At the ML-r²SCAN level, monoclinic Cu₆AlLa₃O₁₅ (C2) shows a bulk modulus of 134 GPa.
According to ML-r²SCAN, Mg4Cu (R-3m) has a bulk modulus of 47.2 GPa.
At the ML-r²SCAN level, tetragonal AlInHf₂ (I4₁md) shows a bulk modulus of 110 GPa.
At the ML-r²SCAN level, cubic VZr₃ (Fm-3m) shows a bulk modulus of 93 GPa.
At the ML-r²SCAN level, orthorhombic Tb₃Y₅Cu₂SiNi (Pmm2) shows a bulk modulus of 60 GPa.
According to ML-r²SCAN, rhombohedral Cu₃NiCo (R-3m) has a bulk modulus of 180 GPa.
At the ML-r²SCAN level, tetragonal MoZrHfTe₂ (I4mm) shows a bulk modulus of 49.4 GPa.
At the ML-r²SCAN level, Na3Li7AgNCl8 (C2/m) shows a bulk modulus of 31.6 GPa.
At the ML-r²SCAN level, monoclinic NaBaCsSe₃ (C2/m) shows a bulk modulus of 20.4 GPa.
At the ML-PBEsol level, monoclinic Ni₂TaTe₃ (P2₁/m) shows a bulk modulus of 33.2 GPa.
According to ML-r²SCAN, tetragonal BaI₂ (P4₂/mnm) has a bulk modulus of 16.4 GPa.
At the ML-r²SCAN level, Cs2Rb3KH6 (C2/m) shows a bulk modulus of 12.4 GPa.